ML-r²SCAN+U gives Sr₂Al₂O₇ in P1̄, No. 2 (remark: without LO-TO splitting) a top optical phonon of 1072 cm-1.
ML-r²SCAN predicts that Zn₃CdSiAs₃N₂ in Cc, No. 9 (remark: without LO-TO splitting) has a top optical phonon of 894 cm-1.
ML-r²SCAN gives Ag2GeF6 in P21/c (remark: without LO-TO splitting) a top optical phonon of 610 cm-1.
ML-r²SCAN gives BaCuNiF₆ in Imma, No. 74 (remark: without LO-TO splitting) a top optical phonon of 532 cm-1.